Machine-learning estimates for known or invented materials:

At the ML-r2SCAN+rVV10 level, CuCrTiTe4 in Imma shows a max. atomic-sphere spin moment m_s of 3.10 Bohr magnetons.

At the ML-r2SCAN shifted to the HSE06 gap + spin-orbit coupling level, KRbNp5BiO15 in Cmm2 shows a n at 589 nm of 2.25.

At the ML-r2SCAN+rVV10 level, a Bi(0001) coating on LaScO3(100) (remark: this method failed a lab check) shows a W_adh (upper limit 2 × metal surface energy) of 0.401 J m⁻².

At the ML-r²SCAN level, Mg3PuMo8 in Immm shows a C13 of 90 GPa.